Task: estimate the ML-r2SCAN result for Ti5RhSn3 (P63/mcm).
Answer: predicted energy gap 0.0 eV